Estimates from a network trained on simulations for materials that may not exist (not simulated directly).

* SrLa4Si3O13 [P6_3]: ML-r²SCAN+SOC spin splitting ΔEVB 0.06 meV
* RaCaAl2F10 [P1]: ML-r²SCAN+SOC spin splitting ΔEVB 3.82 meV
* CaThTa2O8 [C2]: ML-r²SCAN+SOC spin splitting ΔEVB 7.97 meV
* NH4H2AsO3 [P2_12_12_1]: ML-r²SCAN+SOC spin splitting ΔEVB 0.39 meV